Machine-learning estimates

When a (100)-oriented surface of Au3Ga8Sc3 (Immm) is calculated with ML-r2SCAN meta-GGA, the workfunction is 4.41 eV.
We ran ML-r2SCAN+rVV10 on Al2HfSe5 (P-3m1) and found that its E_f is -1.14 eV/atom.
When FRhSe (P3m1) is calculated with ML-r2SCAN+rVV10, the predicted band-gap energy is 1.17 eV.
When AlMg2N4V (Pmn2_1) is calculated with ML-r2SCAN meta-GGA, the total (electronic + ionic) dielectric constant is 10.6.
We ran ML-r2SCAN meta-GGA on a (110)-oriented surface of NO3PuV (C2/m) and found that its ionization potential (IP) is 5.48 eV.
We ran ML-r2SCAN+rVV10 on Cl4Hf (Cm) (T/K = 300) and found that its lattice thermal conductivity κ_pure of isotopically pure material is 0.92 W/m·K.
We ran ML-r2SCAN with HSE06 band edges on the H_i defect in Al3CuO6 (P-1) (in the growth regime where the defect forms most readily) (remark: further charges may be stable) and found that its energy of defect formation with the Fermi level at the gap centre is 0.28 eV.
When Hf3Ta2C5 (R-3m) is calculated with ML-r2SCAN meta-GGA, the room-temperature resistivity is 21.4 uOhm cm.
When amorphous Si95Al5 oxynitride with 28% N is calculated with ML-r2SCAN+rVV10 (remark: a learned potential made the glass), the Young's modulus of elasticity is 116 GPa.
We ran ML-r2SCAN+rVV10 on amorphous Ge53Te35Se12 (remark: a learned potential made the glass) and found that its mass density (ρ) is 5.35 g/cc.
We ran an ML model of the study of adsorption in HSE06+D4 (starting from r2SCAN's structures) on a (010)-oriented surface of Ca6NP2 (P2_1/c) and found that its ΔE_ads(CO) at the HSE06-D4 level is -1.70 eV.
When TaNbW2S8 (Pmm2) is calculated with ML-r2SCAN+rVV10, the E_f is -1.08 eV/atom.
We ran ML-r2SCAN with HSE06 band edges on Ga on V's site in LaVO4 (I41/amd) (remark: further charges may be stable) and found that its (0/-1) thermodynamic transition level above the valence band edge is 1.65 eV.
When PtSbTe (P2_1/c) is calculated with ML-r2SCAN+rVV10 (remark: without LO-TO splitting), the top zone-centre optical mode is 185 cm⁻¹.
We ran ML-r2SCAN+rVV10 on I6La4Si (Pbam) and found that its intraband plasma frequency is 1.46 eV.
When a film of TaSe3(10-1) (P2_1/m) on YSb(100) (Fm-3m) is calculated with ML-r2SCAN+rVV10 (remark: this method failed a lab check), the work of separation is 0.48 J m⁻².
When a (017)-oriented surface of Ga8Sr3Zn3 (Immm) is calculated with ML-r2SCAN meta-GGA, the workfunction is 3.53 eV.
We ran ML-r2SCAN meta-GGA on Be3Pd6Rb2 (P-3) and found that its predicted band-gap energy is 0.00 eV.
We ran ML-r2SCAN+rVV10 on Ti(0001) in contact with B-terminated TiB2(0001) (remark: this method failed a lab check) and found that its work of separation is 6.59 J m⁻².
We ran ML-r2SCAN with HSE06's shift on a-Ge0.37As0.41Se0.22 (remark: a learned potential made the glass; this method failed a lab check) and found that its predicted optical band gap (Tauc) is 0.66 eV.
When CsBiO3 (Pnma) is calculated with ML-r2SCAN meta-GGA, the shear modulus of elasticity is 16.1 GPa.
We ran ML-HSE06 hybrid DFT on the Be_i defect in Be4MgTe5 (I-4m2) (remark: further charges may be stable) and found that its (+1/0) thermodynamic transition level above the valence band edge is 1.90 eV.
When Cu4Ge (Imma) is calculated with ML-r2SCAN meta-GGA, the bulk modulus B is 145 GPa.
When a (113)-oriented surface of Co3Fe8Ni (P4/mmm) is calculated with ML-r2SCAN meta-GGA, the surface energy per unit area is 2.71 J m⁻².